A fitted model's guesses for real and hypothetical materials (not simulated directly):

Crystal & Symmetry & Case & Theory & Remark & Result \\
\hline
LiTlCeCl6 & P-31c & - & ML-r2SCAN+rVV10 & - & mean electron mass 45 electron masses \\
gallium arsenide & C2/m, monoclinic & point defect C$_{As}$ & ML-HSE06 & further charges may be stable & transition level above valence band (0/-1) 0.04 eV \\
PtSi(101) contact to triclinic HfZrO$_{4}$(101) [baddeleyite (-101)], coincidence cell 3 & - & - & ML-r2SCAN+rVV10 with HSE06 band edges & this method failed a lab check & electron barrier 1.92 eV \\
Nb$_{0.84}$Sc$_{0.16}$O$_{x}$ glass & - & - & ML-r2SCAN with HSE06's shift & a learned potential made the glass; this method failed a lab check & predicted Tauc gap 4.23 eV \\
Ge$_{3}$Ru$_{5}$B$_{2}$(100) slab & P4/mbm, tetragonal & - & ML-r2SCAN & - & surface energy 1.72 J/m² \\
Zn on 6H-SiC(000-1) & - & - & ML-r2SCAN & - & interface energy 1.64 J/m² \\
P63/mmc Hf(10-10) on Pnma CaTiO3(010) & - & - & ML-r2SCAN+rVV10 with HSE06 band edges & this method failed a lab check & electron barrier 0.22 eV \\
Ca6In2Ni3W3 & P-3m1 & (20-21) surface & ML-RPBE & - & adsorption energy of C by RPBE 2.12 eV \\
Cd5Al4Ga4S17 & I-4 & (100) surface & ML-r2SCAN+rVV10 & - & ionization potential 6.50 eV \\
Cu$_{3}$Mg$_{2}$BiO$_{6}$ & R-3c, rhombohedral & - & ML-HSE06 & - & electronic permittivity 4.88 \\
Sc(0001)/ML PtS$_{2}$ contact & - & - & ML-r2SCAN+rVV10 with HSE06 band edges & this method failed a lab check & electron barrier 1.75 eV \\
GaAs$_{0.4375}$P$_{0.0625}$Sb$_{0.5}$/In$_{0.0625}$Al$_{0.9375}$P$_{0.6875}$Sb$_{0.3125}$ interface on a (001) GaAs substrate & - & - & ML-HSE06 with spin–orbit coupling & this method failed a lab check & hole barrier from the first layer into the second 0.75 eV \\
InAsSb (31.25% Sb)/AlSb interface on a (001) In$_{0.125}$Al$_{0.875}$Sb substrate & - & - & ML-HSE06 with spin–orbit coupling & this method failed a lab check & hole barrier from the first layer into the second 0.12 eV \\
La2Pt4As3P & P-4m2 & (101) surface & ML-PBEsol & - & work function 3.69 eV \\
BaS(100) covered by hexagonal BN(0001), coincidence cell 2 & - & - & ML-r2SCAN+rVV10 & this method failed a lab check & work of separation 0.31 J/m² \\
Hf$_{2}$Mo$_{3}$N$_{6}$(0001) slab & P6$_{3}$/mcm, hexagonal & - & ML-r2SCAN & - & work function 3.83 eV \\
Ti$_{4}$Mn$_{2}$Ge$_{5}$(010) slab & Ibam, orthorhombic & - & ML-r2SCAN & - & work function 4.52 eV \\
amorphous Fe41B54Al5 & - & - & ML-r2SCAN & a learned potential made the glass & density 6.09 g/cm³ \\
Fd-3m ZnGa2O4(100) on C2/m CuAl(001) & - & - & ML-r2SCAN+rVV10 & this method failed a lab check & work of separation 2.83 J/m² \\
Ag$_{2}$ZnNiF$_{6}$ & P-1, triclinic & - & ML-r2SCAN+U & - & predicted band gap 2.15 eV \\
ZnSc$_{2}$O$_{4}$ & Cmce, orthorhombic & - & ML-HSE06 & - & predicted band gap 4.13 eV \\
crystalline Mo$_{3}$Mg electrode on a-ZrO$_{2}$ & - & - & ML-r2SCAN & a learned potential made the glass; this method failed a lab check & effective work function 3.75 eV \\
Ta$_{3}$Ir$_{4}$In$_{2}$Sb$_{3}$(210) slab & P-43m, cubic & - & ML-r2SCAN+rVV10 & - & surface energy 2.19 J/m² \\
SrHgTe$_{2}$(102) slab & I-42d, tetragonal & - & an ML model of the study of adsorption in HSE06 (starting from r2SCAN+rVV10's structures) & - & adsorption energy of S by HSE06 0.32 eV \\